Surrogate-model predictions for materials that may not exist (not calculations).

Calculations on orthorhombic Sn6Ge2Pt4Au(110) [Cmmm, #65] with ML-r2SCAN+rVV10 yield a surface energy σ of 0.96 J/m^2.
With ML-DFT-r2SCAN, we obtain for orthorhombic GaNb3As [Cmcm, #63] an intrinsic resistivity at 300 K of 55 μΩ·cm.
With ML-DFT-r2SCAN, we obtain for monoclinic MoSr3S6 [P21/c, #14] a static relative permittivity of 30.4.
Calculations on rhombohedral WInMgLiO6 [R3, #146] with ML-DFT-r2SCAN yield a bulk elastic modulus of 131 GPa.
Calculations on orthorhombic PtPd4SnAg2FeHf3 [Pbam, #55] with ML-DFT-r2SCAN yield a modulus of rigidity of 54 GPa.
With ML-r2SCAN+rVV10, we obtain for amorphous Te64Al24B12 oxynitride with 5% N (remark: a learned potential made the glass) a material density of 4.72 g/cm3.
With ML-r2SCAN and r2SCAN+rVV10, we obtain for tetragonal BiTe2MoSe [P41, #76] a static relative permittivity of 27.9.
With ML-DD-RSH-CAM, we obtain for a substitutional Co impurity at the Mg site in orthorhombic MgCu2SiS4 [Pmn21, #31] (remark: further charges may be stable) a (-1/0) defect level above the top of the valence band of 2.85 eV.
With ML-DFT-r2SCAN, we obtain for monoclinic ordered Rb3Ta1.5Nb1.5O12B2(010) [Pm, #6] a surface energy σ of 0.96 J/m^2.
Calculations on tetragonal AgNaC2 [P4/mmm, #123] with ML-r2SCAN, averaged at 300 K, over all directions yield an average hole effective mass of 0.95 m_0.
Calculations on orthorhombic Mg5Yb2Sb4N2 [Pmmm, #47] with ML-r2SCAN+rVV10 yield a predicted bandgap energy of 0.00 eV.
Calculations on BaCl2(100) on top of BiPO4(0001) with ML-r2SCAN+rVV10 with HSE06 band edges yield a VBO (BaCl2 − BiPO4) of 0.19 eV.
With ML-rev-vdW-DF2, we obtain for monoclinic Sb4CRh7 [Cm, #8] a ΔEf of -0.24 eV per atom.
With ML-DFT-r2SCAN, we obtain for monoclinic V2Hf2N3 [C2/m, #12] an intrinsic resistivity at 300 K of 39.8 μΩ·cm.
Calculations on H in an interstitial position in tetragonal ordered PbZr0.75Hf0.25O3 [I4mm, #107] with an ML model of the study of a defect (r2SCAN, against HSE06's band edges) (remark: further charges may be stable) yield a defect formation energy at mid-gap under the most favorable growth conditions of 0.41 eV.
Calculations on single-layer BiOCl supported on Fe(100) with ML-r2SCAN+rVV10 with HSE06 band edges (remark: this method failed a lab check) yield a ΦBn of -0.57 eV.